ML estimates (not calculations)

Formula & Space group & Case & Method & Work function Φ [eV] \\
\hline
AgRu2P2 & I4/mmm, #139 & (3 0 1) slab & ML-r2SCAN & 4.84 \\